Calculated results with some random noise added

formula  space group  case  method  remark  result
InGaZnO4  P2/m  nearest-neighbour configuration of the V_In defect and Mg at a site normally held by Zn, an ordered alloy  approximate HSE06  Mg_Zn–v_In(-3) can rearrange into a lower defect; Mg_Zn–v_In can rearrange into a lower defect  binding energy (attraction positive) for Mg_Zn(0) + v_In(-3) → Mg_Zn–v_In(-3) -0.14 eV
monoclinic ZrO2  -  nearest-neighbour pair of substitutional Ga on the Zr site and Si substituting for Zr  approximate HSE06  the host may rearrange around Ga_Zr–Si_Zr(+1)  transition level above valence band (+1/0) 1.07 eV
α-quartz SiO2  -  C on O's site next to interstitial Na  approximate HSE06  C_O–Na_i(+2) may not be converged  pair binding energy at total charge +2 -0.47 eV
HfZrO4  Pc  complex of lanthanum at a zirconium site and lanthanum in place of one zirconium atom, an ordered alloy  approximate HSE06  La_Zr–La_Zr(+1) has rearranged away from the named sites; the host may rearrange around La_Zr–La_Zr(+1); a lower state of La_Zr–La_Zr(+1) may be missing; the host may rearrange around La_Zr(+1)  binding energy (positive if they attract) (La_Zr(0) + La_Zr(+1) → La_Zr–La_Zr(+1)) 0.48 eV
polar orthorhombic HfO2  -  complex of a single Ta atom replacing Hf and the Mg_Hf substitutional defect at nearest-neighbour separation  approximate HSE06  the host may rearrange around Mg_Hf(0)  neutral-state association energy 4.07 eV
β-Si3N4  P63/m  first-neighbour pair formed by substitutional Hf on the Si site and a single Hf atom replacing Si  approximate HSE06  -  neutral complex dissociation energy -0.35 eV
BAs  -  Co interstitial with charge 0, zinc-blende, unpaired electrons: 1  approximate HSE06  -  migration barrier (in all three dimensions) 1.24 eV
SnO2  P42/mnm  vacancy-mediated Nb diffusion, rutile, on Sn's site, paired with a vacancy of Sn, charge -3  approximate r2SCAN  -  energy barrier for diffusion (excluding formation) (along [0 0 1]) 3.84 eV
tetragonal SrTiO3  -  single Fe atom replacing Ti directly beside the V_O defect  approximate HSE06  sensitive to the host's soft mode; the perfect host can distort, which the reference lacks  complex binding energy, Fe_Ti(+1) + v_O(+2) + h⁺ → Fe_Ti–v_O(+4) 0.27 eV
c-Si  -  single Si vacancy paired with Te occupying one Si site at nearest-neighbour distance  approximate HSE06  at or just beyond a band edge in HSE06  ε(+2/+1) above the valence band maximum 0.11 eV
LaAlO3  R-3c  In_i, q = +3, rhombohedral  approximate r2SCAN  The lowest form distorts the whole of the smaller supercell, so paths through it had only the larger one's lighter search  migration barrier (in all three dimensions) 1.44 eV
α-Al2O3  -  N replacing an O atom  approximate HSE06  -  +3/+2 charge-state transition energy above the VBM 1.22 eV
bulk hexagonal BN  -  single C atom replacing B immediately neighbouring one C atom in place of a host N atom  approximate HSE06  -  ε(+1/0) referenced to the valence band edge 0.98 eV
4H-SiC  -  Ga occupying one Si site and one F atom in an interstitial position on neighbouring sites  approximate HSE06  -  complex binding energy, Ga_Si(-1) + F_i(-1) → Ga_Si–F_i(-2) -0.15 eV
wurtzite GaN  -  vacancy on the N site beside a C atom occupying a N site  approximate HSE06  -  binding energy (positive if they attract) (C_N(-1) + v_N(+1) → C_N–v_N(0)) 0.7 eV
zinc-blende AlAs  F-43m  one Te atom in place of a host As atom paired with the Al vacancy at nearest-neighbour distance  approximate HSE06  v_Al can rearrange into a lower defect  complex binding energy, Te_As(+1) + v_Al(0) → Te_As–v_Al(+1) 0.74 eV